Approximate values from a learned model for possibly hypothetical materials (not simulated directly).

[ML-HSE06 with spin–orbit coupling] In0.8125Ga0.1875As/In0.5625Al0.1875Ga0.25As on InP(001) (remark: this method failed a lab check): conduction band step from In0.8125Ga0.1875As to In0.5625Al0.1875Ga0.25As = 0.29 eV
[ML-HSE06 with spin–orbit coupling] SiGe (Ge fraction 0.59375)/In0.0625Al0.4375Ga0.5P0.75Sb0.25 heterostructure, (001) orientation, at the in-plane lattice constant of Ge (remark: this method failed a lab check): conduction band step from Si0.40625Ge0.59375 to In0.0625Al0.4375Ga0.5P0.75Sb0.25 = 0.26 eV